# Neural-network predictions for known or invented materials (not simulated directly)

[an ML model of a dielectric-dependent hybrid with spin–orbit coupling] interface of SrxPb1−xSnO3 (x = 0.5) with BaHfxSn1−xO3 (x = 0.25), (001) orientation, at the in-plane lattice constant of SrZr0.5Hf0.5O3 (remark: this method failed a lab check): hole barrier from Sr0.5Pb0.5SnO3 into BaHf0.25Sn0.75O3 = 0.8 eV
[ML-r2SCAN+rVV10] ordered HfTe0.5Se1.5 (space group P-3m1): hole eff. mass = 0.4 m₀
[ML-HSE06] RbK2Ag3Sb2 (space group R-3m): predicted energy band gap = 1.6 eV
[ML-r²SCAN] YAl3CoNi(10-10) slab (space group P-3): work function = 3.5 eV
[ML-r2SCAN with HSE06 band edges] Li8PbO6 (space group R-3), Pb-site Sm (remark: further charges may be stable; 4f levels left out): acceptor ionization energy (−/0) = 1.3 eV
[ML-r2SCAN+U] GaMo7P7WO36 (space group Pnma), neutral O vacancy, O-rich: defect formation energy = 4.1 eV
[ML-r2SCAN+rVV10 with HSE06 band edges] scandium(III) sulfide (001)/tetragonal germanium dioxide (101) interface: hole barrier from Sc2S3 into GeO2 = 2.1 eV
[ML-r²SCAN] ZrScNiGe2Sb2Pt4 (space group P-1): rigidity modulus = 51 GPa
[ML-r²SCAN] Ca3PdZn2 (space group Cmmm): bulk modulus B0 = 42 GPa
[ML-r²SCAN] Co5Ir(310) slab (space group C2/m): surface energy σ = 2.4 J/m^2
[ML-r2SCAN+rVV10 with HSE06 band edges] Bi2Te2Se (0001)/La4Ti3O12 (0001) interface: hole barrier from Bi2Te2Se into La4Ti3O12 = 1.0 eV
[ML-r²SCAN] TiMn6Nb9Zn2 (space group C2/m): predicted energy band gap = 0.0 eV
[ML-r²SCAN] Sc11AlBi3As2 (space group C2): predicted energy band gap = 0.0 eV
[ML-HSE06] Cs2LaNpTe4 (space group P2/m): predicted energy band gap = 1.7 eV
[ML-HSE06 with spin–orbit coupling] interface of In0.25Ga0.75As0.9375P0.0625 with InxAl1−xAs (x = 0.125), (001) orientation, at the in-plane lattice constant of GaAs (remark: this method failed a lab check): electron barrier from In0.25Ga0.75As0.9375P0.0625 into In0.125Al0.875As = 0.4 eV
[ML-HSE06] Ba2ScNbO6(312) slab (space group C2/m), from the bulk band edges: E_vac − E_VBM = 6.6 eV
[ML-RPBE] ZrGdGe(001) slab (space group P4/nmm): energy of carbon adsorption with the revised Perdew–Burke–Ernzerhof (RPBE) functional = 2.6 eV
[an ML model of a dielectric-dependent hybrid with spin–orbit coupling] interface of β-AlxIn1−xGaO3 (x = 0.5) with β-(AlxIn1−x)2O3 (x = 0.75), (−201) orientation, at the in-plane lattice constant of β-Al0.5Ga1.5O3 (remark: this method failed a lab check): hole barrier from β-Al0.5In0.5GaO3 into β-Al1.5In0.5O3 = 0.5 eV
[ML-r2SCAN+rVV10 with HSE06 band edges] tantalum pentoxide (100)/hexagonal cadmium selenide (10-10) interface: hole barrier from Ta2O5 into CdSe = -2.7 eV
[ML-r2SCAN+rVV10] MgNi9O10 (space group P-1), (001) surface: E_vac − E_VBM = 4.8 eV
[ML-HSE06 with spin–orbit coupling] In0.8125Ga0.1875As0.8125Sb0.1875/InAs0.125P0.875 on GaSb(001) (remark: this method failed a lab check): hole barrier from In0.8125Ga0.1875As0.8125Sb0.1875 into InAs0.125P0.875 = 0.4 eV
[ML-r²SCAN] Fe17Si8(111) slab (space group Fm-3m): work function = 4.3 eV
[ML-r2SCAN+rVV10] CsRbSc2O4(10-10) slab (space group P-6m2): surface energy σ = 0.6 J/m^2
[ML-r2SCAN+D3] glassy Si–As–S (21 at.% Si, 12 at.% As and 67 at.% S) (remark: a learned potential made the glass): predicted band gap excluding tail states = 2.7 eV